Machine-learning estimates, not calculations

According to ML-r2SCAN+rVV10, the NiTe$_2$(0001)/Cu$_3$PSe$_4$(010) interface (remark: this method failed a lab check: work of separation) has a work of separation of 0.46 J/m². At the ML-r2SCAN+rVV10 level, the NiAs(10$\bar{1}$1)/RuS$_2$(100) interface (remark: this method failed a lab check: work of separation) shows a work of separation of 1.52 J/m². At the ML-r2SCAN+rVV10 level, the PrHg(110)/rhombohedral MoS$_2$(0001) interface (remark: this method failed a lab check: work of separation) shows a work of separation of 1.08 J/m². According to ML-r2SCAN+rVV10, the ScAl$_3$(100)/ZrGe(001) interface has a work of separation of 2.19 J/m². At the ML-r2SCAN+rVV10 level, the Nb$_6$C$_5$(11$\bar{1}$)/monoclinic BiVO$_4$(11$\bar{1}$) interface (remark: this method failed a lab check: work of separation) shows a work of separation of 2.27 J/m². According to ML-r2SCAN+rVV10, the Al(111)/Li$_2$O(111) interface (remark: this method failed a lab check: work of separation) has a work of separation of 0.65 J/m². According to ML-r2SCAN+rVV10, Tl(0001) on top of MgF$_2$(110) (remark: this method failed a lab check: a work of adhesion's change between two substrates) has a work of separation of 0.36 J/m². At the ML-r2SCAN+rVV10 level, Pm-3n V3Sn(100) on P63/mmc V2GaC(0001) shows a work of separation of 4.56 J/m².